crystal & symmetry & system & functional & remark & result \\
\hline
I41/amd Sn(101) on Fdd2 Y3Ge5(001) & - & - & ML-r2SCAN+rVV10 & this method failed a lab check & ideal work of separation 1.35 J/m2 \\
orthorhombic Ba$_{3}$Pt$_{2}$Ge & Cmcm & - & ML-DFT-r2SCAN & - & estimated band gap E$_{g}$ 0.00 eV \\
corundum-type Co$_{2}$O$_{3}$ & - & (11$\bar{2}$0) surface plane & ML-r2SCAN+U+rVV10 & - & VBM depth below vacuum 6.29 eV \\
monoclinic K$_{4}$Rb$_{3}$NaTe$_{8}$Rh$_{8}$ & Cm & - & ML-DFT-HSE06 & - & estimated band gap E$_{g}$ 0.22 eV \\
tetragonal SmAlSF$_{4}$ & P$\bar{4}$2m & (103) surface plane & ML-r2SCAN+rVV10 & 4f levels left out & VBM depth below vacuum 6.32 eV \\
amorphous Si60B27Al13 oxide & - & - & ML-r2SCAN+rVV10 & a learned potential made the glass & formation energy relative to the pure elements -2.87 eV atom⁻¹ \\
LiBaLaS3 & Pnma & - & ML-DFT-r2SCAN & - & electron band mass 0.65 m_e \\
LaTaO4 & P21/c & F on O's site & ML-r2SCAN with HSE06 band edges & further charges may be stable & E(+/0) - E$_{VBM}$ 4.74 eV \\
amorphous Y43Si34La23 oxynitride with 28% N & - & - & ML-DFT-r2SCAN & a learned potential made the glass & energy of formation (E$_{form}$) -2.91 eV atom⁻¹ \\
monoclinic Bi$_{2}$NiHfO$_{6}$ & P2$_{1}$/c & - & ML-DFT-HSE06 & - & estimated band gap E$_{g}$ 3.88 eV \\
amorphous scandium tellurium bismuth oxide (Te/(Sc+Te+Bi) = 0.33, Bi/(Sc+Te+Bi) = 0.19) & - & - & ML-r2SCAN with HSE06's shift & a learned potential made the glass; this method failed a lab check & estimated Tauc gap 3.77 eV \\
Mn4IrAl & Amm2 & (100) surface & ML-DFT-r2SCAN & - & work function φ 4.23 eV \\